Approximate values from a learned model (not first-principles results):

crystal, space group, case, method, result
SrAu4Sn, F-43m, -, ML-r2SCAN meta-GGA, estimated VBM–CBM gap 0.00 eV
zirconium, P6_3/mmc, dilute La impurity, ML-r2SCAN meta-GGA, enthalpy of solution from the pure element 0.73 eV